Estimates for ideal, clean interfaces

tetragonal Sn(110)/antiperovskite Na3OCl(110) / ML-r²SCAN+rVV10 (remark: this method failed a lab check: work of separation) / work of separation W_sep: 0.63 J/m²
P6/mmm FeSn(10-10) on P3121 Se(10-10) / ML-r²SCAN+rVV10 (remark: this method failed a lab check: work of separation) / work of separation W_sep: 1.82 J/m²
orthorhombic HfSi(210)/trigonal Ti2O(0001) / ML-r²SCAN+rVV10 / work of separation W_sep: 3.66 J/m²
Pm-3m ScPt3(111) on F-43m GaAs(110) / ML-r²SCAN+rVV10 (remark: this method failed a lab check: work of separation) / work of separation W_sep: 2.13 J/m²
fcc Th(100)/orthorhombic Rb2Se3(010) / ML-r²SCAN+rVV10 (remark: this method failed a lab check: work of separation) / work of separation W_sep: 2.13 J/m²
I4/mmm CaO2(001) on I4/mcm KInTe2(110) / ML-r²SCAN+rVV10 / work of separation W_sep: 0.53 J/m²
tetragonal NbPd3(001)/tetragonal K2PtCl4(111) / ML-r²SCAN+rVV10 (remark: this method failed a lab check: work of separation) / work of separation W_sep: 2.07 J/m²
cubic SrHg(110)/fcc Rh(110) / ML-r²SCAN+rVV10 / work of separation W_sep: 3.15 J/m²
Pm-3m FeRh(100) on Im-3m Li(100) / ML-r²SCAN+rVV10 / work of separation W_sep: 2.68 J/m²
hexagonal Tm(10-10)/cubic CoGa(111) / ML-r²SCAN+rVV10 / work of separation W_sep: 4.09 J/m²
fcc Ag(111)/tetragonal ZrSiSe(001) / ML-r²SCAN+rVV10 / work of separation W_sep: 0.81 J/m²
rock-salt MgO(100)/stannite Cu2CdSnTe4(001) / ML-r²SCAN+rVV10 / work of separation W_sep: 0.39 J/m²
trigonal NiTe2(0001)/hexagonal YCu5(0001) / ML-r²SCAN+rVV10 / work of separation W_sep: 1.83 J/m²
orthorhombic AlGaN2(100) [wurtzite (11-20)]/monoclinic ScTaO4(110) / ML-r²SCAN+rVV10 / work of separation W_sep: 1.49 J/m²
Pbcn Mo2C(101) on R-3m RbLuS2(0001) / ML-r²SCAN+rVV10 (remark: this method failed a lab check: work of separation) / work of separation W_sep: 0.45 J/m²
I4/mcm W2B(101) on I-4 Cu2ZnSnS4(100) / ML-r²SCAN+rVV10 (remark: this method failed a lab check: work of separation) / work of separation W_sep: 2.52 J/m²
cubic ZrC(100)/orthorhombic NbB(010) / ML-r²SCAN+rVV10 / work of separation W_sep: 5.54 J/m²
tetragonal MoO2(100)/trigonal SiO2(10-11) / ML-r²SCAN+rVV10 (remark: this method failed a lab check: work of separation) / work of separation W_sep: 2.09 J/m²
rhombohedral GaF3(10-14)/cubic PbTe(100) / ML-r²SCAN+rVV10 / work of separation W_sep: 0.52 J/m²
rhombohedral BaSnF6(11-20)/trigonal SnS2(0001) / ML-r²SCAN+rVV10 / work of separation W_sep: 0.2 J/m²
bcc Nb(100)/fcc Au(110) / ML-r²SCAN+rVV10 / work of separation W_sep: 4.18 J/m²
Cmcm Pd3S(001) on Fm-3m SrSe(100) / ML-r²SCAN+rVV10 (remark: this method failed a lab check: work of separation) / work of separation W_sep: 1.36 J/m²
SnSe(010) [Cmcm]/trigonal MgCl2(0001) / ML-r²SCAN+rVV10 / work of separation W_sep: 0.24 J/m²
AuCu3-type TmIn3(100)/hexagonal NbN(10-12) / ML-r²SCAN+rVV10 / work of separation W_sep: 3.05 J/m²
P63/mmc Ti2AlC(0001) on P4/nmm TaMoN(001) / ML-r²SCAN+rVV10 / work of separation W_sep: 3.43 J/m²
monoclinic Ni3Sn4(100)/orthorhombic Ni3B(001) / ML-r²SCAN+rVV10 / work of separation W_sep: 4.07 J/m²
P-3m1 CaI2(0001) on P-3m1 Pd3P2S8(0001) / ML-r²SCAN+rVV10 / work of separation W_sep: 0.11 J/m²
P2/c ScNbO4(010) on R-3m MgCN2(01-12) / ML-r²SCAN+rVV10 / work of separation W_sep: 1.04 J/m²
cubic LaPd3(111)/hexagonal Pt2B(0001) / ML-r²SCAN+rVV10 / work of separation W_sep: 3.42 J/m²
Fm-3m Co2MnSi(211) on R-3c ScBO3(10-14) / ML-r²SCAN+rVV10 (remark: this method failed a lab check: work of separation) / work of separation W_sep: 1.12 J/m²
hexagonal NbSe2(0001)/hexagonal FeSn(0001) / ML-r²SCAN+rVV10 / work of separation W_sep: 1.41 J/m²
rhombohedral PdCoO2(0001)/orthorhombic ScAlN2(100) [wurtzite (11-20)] / ML-r²SCAN+rVV10 (remark: this method failed a lab check: work of separation) / work of separation W_sep: 3.35 J/m²